# Properties predicted by machine learning for materials that may not exist

ZrSi₂Zn₉ [P6/mmm, hexagonal] was studied in ML-r²SCAN, where its R(550 nm) equals 63.7 %.
Within ML-r²SCAN, Zr₃NbPd₁₂ [P4/mmm, tetragonal] is found to have a R(550 nm) of 61.7 %.
Within ML-r²SCAN, Co₂NbZn [Fm3̄m, cubic] is found to have a R(550 nm) of 54.7 %.
Within ML-r²SCAN, ZnAl₅ [P4/mmm, tetragonal] is found to have a R(550 nm) of 86.9 %.
Sc₆RuIn₂ [P6̄2m, hexagonal] was studied in ML-r²SCAN, where its R(550 nm) equals 42.4 %.
Within ML-r²SCAN, ZnW₄Ir₅ [P4/mmm, tetragonal] is found to have a R(550 nm) of 58.0 %.
Y₆ZnSn [P4/mmm, tetragonal] was studied in ML-r²SCAN, where its R(550 nm) equals 50.6 %.
Within ML-r²SCAN, La₂MgCo [P4/mmm, tetragonal] is found to have a R(550 nm) of 55.8 %.
Within ML-r²SCAN, Co₂Zn [Pnma, orthorhombic] is found to have a R(550 nm) of 60.8 %.
Gd6Mn5Al9Cr [P4/mmm] was studied in ML-r²SCAN, where its R(550 nm) equals 51.3 %.
Within ML-r²SCAN, CaGe2Zn10 [Fmmm] is found to have a R(550 nm) of 74.5 %.
ZrRhIr₄ [C2/m, monoclinic] was studied in ML-r²SCAN, where its R(550 nm) equals 65.0 %.
Within ML-r²SCAN, Y₃CoC₄ [P1̄, triclinic] is found to have a R(550 nm) of 41.2 %.
Within ML-r²SCAN, PdGaIr₂ [Imm2, orthorhombic] is found to have a R(550 nm) of 62.4 %.
Hf4Ni3Ir [C2/m] was studied in ML-r²SCAN, where its R(550 nm) equals 53.2 %.
Within ML-r²SCAN, Tm₃RuZn₂ [Cmmm, orthorhombic] is found to have a R(550 nm) of 48.4 %.